crystal, symmetry, case, method, remark, result
B7C6N7, R3m, (11-23) surface, ML-DFT (r2SCAN), -, ionization potential 5.28 eV
"LaGaO3/BiGaO3 heterojunction, pseudomorphic on NaSbO3(001)", -, -, an ML model of a dielectric-dependent hybrid + SOC, this method failed a lab check, valence band offset Ev(first layer) − Ev(second layer) -1.15 eV
Ir(111)–BaWO4(001) interface, -, -, ML-r2SCAN+rVV10, this method failed a lab check, ideal work of separation (W_sep) 0.74 J/m^2
Au(111)–Mg2SiO4(100) interface, -, -, ML-r2SCAN+rVV10 with HSE06 band edges, -, n-type Schottky barrier height 4.39 eV